Estimates, from a fitted model

Table. ML-estimated band-gap energy [electronvolts].
HoB5H7Pd3S5 = 2.37
Ga2TeSe1.98S0.02 = 2.00
Y2Te3 (yttrium telluride) = 1.15
Ta2BaV1.98P0.02O11 = 2.41
FeO0.15N1.85C2S2 = 3.17
Eu0.2Gd0.8H3O3 = 5.10
LuFeS3 (lutetium iron sulfide) = 0.79
K7Mg6VAs8 = 0.79
Tl0.7In0.9Sn0.3Se2 (thallium indium tin selenide) = 1.54
Na2ZnGe0.6Si0.4Te4 = 1.14
Rb0.8Cs0.2Tl0.9Cl3 = 2.58
CuB2O3F2 = 3.93
As6Pb4S13 (P1, no. 1) = 1.98
Cu2ZnGe0.31Si0.69Se4 = 1.80
Li2WO0.1Br5.9 = 1.44
Cs2Nd2Ag2S5 (cesium neodymium silver sulfide) = 2.60
ZnCu2S4Se = 1.76
Se0.25S0.75 (P3_221, no. 154) = 2.41
F6NdRb3 = 9.13
Tl2Ag2SnS4 (thallium silver tin sulfide) = 1.89
SrBiS2Cl (P4/nmm) = 1.18
Ho2Ti2S2O5 = 1.85
K0.95Cu0.05O2 (potassium copper oxide) = 1.82
ErBiO3 (Pnma) = 2.81
CrBi1.9La0.1I2O11 = 2.53
CsNbS2 (cesium niobium sulfide) = 1.21
Ba2Li2Cd2S5 (barium lithium cadmium sulfide) = 3.03
TiCo0.07Ni0.93O3 (titanium cobalt nickel oxide) = 2.46
Gd0.1Ho0.9Ni0.92Sb (gadolinium holmium nickel antimonide) = 0.18
BaAu2Se0.32S3.68O16 = 2.46
TlH4NF4 = 5.09
ErGeAlS4 = 2.38